Estimates for ideal, clean interfaces

At the estimated r2SCAN+rVV10 level, P63/mmc Zr2N2S(0001) on P-3m1 HfS2(0001) shows a work of separation of 0.65 J/m².
At the estimated r2SCAN+rVV10 level, cubic NiAl(110) on top of orthorhombic Sr<sub>2</sub>Nb<sub>2</sub>O<sub>7</sub>(010) (remark: this method failed a lab check: work of separation) shows a work of separation of 1.16 J/m².